TaTiNb<sub>6</sub>Fe<sub>16</sub> in P1, No. 1 was studied in ML-DFT-r2SCAN, where its longitudinal wave velocity equals 5.87 km/s.